These calculated values have been blurred a little, so none is exact

anatase TiO2, nearest-neighbor pair of a vacant O site and Al substituting for Ti / approximate HSE06 / complex binding energy, Al_Ti(0) + v_O(+2) → Al_Ti–v_O(+2): 0.56 eV
monoclinic HfO2, nearest-neighbor pair of interstitial Li and a Zr_Hf substitution / approximate HSE06 / complex binding energy for total charge +1: -0.35 eV
4H-SiC, N on C's site next to O on C's site / approximate HSE06 / equilibrium binding energy at mid-gap: -0.72 eV
α-Al2O3, Ga substituting for Al as a nearest neighbour of a single O vacancy / approximate HSE06 / fixed-charge binding energy (q = 0): 1.26 eV
β-Si3N4, C on Si's site next to Ti on Si's site / approximate HSE06 / stabilization energy of the pair in C_Si(-1) + Ti_Si(-1) → C_Si–Ti_Si(-2): 0.04 eV
wurtzite GaN, nearest-neighbour configuration of the In_Ga substitutional defect and Ca at a site normally held by Ga / approximate HSE06 / binding energy with the Fermi level at the valence band's top: -0.08 eV
bixbyite In2O3, C on O's site next to C on O's site / approximate HSE06 (remark: a level of C_O–C_O may be missing) / neutral complex dissociation energy: 5.04 eV
zircon-type HfSiO4, 1NN complex of Al at a site normally held by Si with Y occupying one Hf site / approximate HSE06 / pair binding energy at total charge -2: -0.6 eV
β-Ga2O3, nearest-neighbor pair of S replacing an O atom and a S_O substitution / approximate HSE06 / binding energy associated with S_O(0) + S_O(+2) → S_O–S_O(+2): 1.2 eV
silicon, nearest-neighbor pair of substitutional Te on the Si sublattice and substitutional As on the Si sublattice / approximate HSE06 / binding energy (positive if they attract) (between neutral defects): 0.86 eV
diamond-cubic Ge (Fd-3m), phosphorus in place of one germanium atom paired with a F_i interstitial / approximate HSE06 / binding energy (Fermi level at the conduction band's bottom): 0.35 eV
zircon, ZrSiO4, La_Zr substitutional defect next to a single P atom replacing Si / approximate HSE06 / charge-conserving binding energy for La_Zr(0) + P_Si(+1) → La_Zr–P_Si(+1): 0.26 eV
diamond, arsenic substituting for carbon paired with magnesium at a carbon site / approximate HSE06 / binding energy in the neutral charge state: 5.23 eV
bulk hexagonal BN, B on N's site next to N on B's site / approximate HSE06 / binding energy of the complex formed via B_N(0) + N_B(+1) → B_N–N_B(+1): 5.36 eV
bulk 2H-WSe2, single H interstitial in the first coordination shell of substitutional Ta on the W site / approximate HSE06 / binding energy for E_F pinned at the valence band's top: 0.67 eV
Si2N2O (Cmc21), V_N-H_i complex / approximate HSE06 (remark: v_N–H_i(0) can rearrange into a lower defect; v_N–H_i can rearrange into a lower defect; v_N can rearrange into a lower defect) / binding energy (positive if they attract) (v_N(-1) + H_i(+1) → v_N–H_i(0)): 2.98 eV
zinc-blende ZnSe, first-neighbour pair formed by Al substituting for Zn and Cl occupying one Se site / approximate HSE06 (remark: the host may rearrange around Al_Zn–Cl_Se(0)) / defect-pair binding energy for Al_Zn(+1) + Cl_Se(+1) + 2 e⁻ → Al_Zn–Cl_Se(0): 0.25 eV
cubic Y2O3, Si substituting for Y paired with the Hf_Y substitutional defect at nearest-neighbour distance / approximate HSE06 / binding energy (positive if they attract) (Hf_Y(+1) + Si_Y(+2) → Hf_Y–Si_Y(+3)): -0.33 eV
monoclinic ZrO2, complex of an aluminum atom occupying a zirconium site and carbon in place of one oxygen atom / approximate HSE06 / binding energy (positive if they attract) (Al_Zr(-1) + C_O(+2) → Al_Zr–C_O(+1)): 2.07 eV
zinc-blende InP, Mg-on-In substitution and one P atom in place of a host In atom on neighbouring sites / approximate HSE06 / defect-pair binding energy for Mg_In(-1) + P_In(+2) → Mg_In–P_In(+1): 0.26 eV
HfZrO4 (Pc), nearest-neighbor pair of substitutional Si on the Hf sublattice and an Al atom occupying a Hf site, an ordered alloy / approximate HSE06 (remark: the host may rearrange around Al_Hf–Si_Hf(+1)) / stabilization energy of the pair in Al_Hf(0) + Si_Hf(+1) → Al_Hf–Si_Hf(+1): 0.57 eV
wurtzite BeO (P63mc), Li_Be-V_O pair / approximate HSE06 / binding energy of the pair in charge state 0: 1.38 eV
α-quartz SiO2 (P3221), vacant Si site with the Sn_Si substitutional defect as its nearest neighbour / approximate HSE06 (remark: Sn_Si–v_Si(-1) can rearrange into a lower defect; Sn_Si–v_Si can rearrange into a lower defect) / binding energy when E_F lies at mid-gap: 2.32 eV
InGaZnO4 (P2/m), gallium in place of one zinc atom paired with a N_O substitution, an ordered alloy / approximate HSE06 / binding energy (positive if they attract) (between neutral defects): 1.37 eV